Output of a DFT surrogate:

When Ca₃TeS₂ [P-3m1] is calculated with ML-r2SCAN and r2SCAN+rVV10, the ionic part of the relative permittivity is 6.1.
When Sn₂(PO₄)F [Ama2] is calculated with ML-r²SCAN, the ionic part of the relative permittivity is 14.3.
We ran ML-r2SCAN and r2SCAN+rVV10 on Ca2Si3S [R-3m] and found that its ionic part of the relative permittivity is 5.6.
We ran ML-r²SCAN on ZnGaAsS [P1] and found that its ionic part of the relative permittivity is 2.97.
We ran ML-r²SCAN on BaSrSi [Pc] and found that its ionic part of the relative permittivity is 14.8.
When Zn₂FeO₃F [P4/nmm] is calculated with ML-r2SCAN+U and HSE06, the ionic part of the relative permittivity is 11.5.
When Cs₃W₂N₅ [P-3m1] is calculated with ML-r2SCAN and HSE06, the ionic part of the relative permittivity is 5.9.
We ran ML-r²SCAN on Be9BO9N [P-1] and found that its ionic part of the relative permittivity is 4.08.
When Ba2CaP4 [Fdd2] is calculated with ML-r2SCAN and r2SCAN+rVV10, the ionic part of the relative permittivity is 7.9.
When CaZr₂SnO₆ [Amm2] is calculated with ML-r²SCAN, the ionic part of the relative permittivity is 17.6.
When Y₂NiSiO₆ [P1] is calculated with ML-r2SCAN+U and HSE06, the ionic part of the relative permittivity is 9.3.
When K3Li4Te7Mo2Au [I212121] is calculated with ML-r²SCAN, the ionic part of the relative permittivity is 4.7.